Calculated results with some random noise added

crystal, symmetry, system, functional, remark, result
diamond cubic Si, -, 1NN complex of the H_i defect with Pd on the Si sublattice, approximate HSE06, -, binding energy for Pd_Si(0) + H_i(+1) → Pd_Si–H_i(+1) 1.4 eV
HfO2, Pca21, nearest-neighbour pair of substitutional Ta on the Hf site and N occupying one O site, approximate HSE06, some electrons of N_O–Ta_Hf(-4) may be the host's own; some electrons of N_O–Ta_Hf(-5) may be the host's own; N_O–Ta_Hf(-5) may not be converged, (-4/-5) level measured from the valence band maximum 5.85 eV
β-Ga2O3, -, nearest-neighbor pair of a Sn_Ga substitution and substitutional Be on the Ga sublattice, approximate HSE06, -, binding energy (positive if they attract) (Be_Ga(-1) + Sn_Ga(+1) → Be_Ga–Sn_Ga(0)) 0.48 eV
α-Al2O3, -, Zn on Al's site next to Zr on Al's site, approximate HSE06, -, equilibrium binding energy at the valence band's top -0.14 eV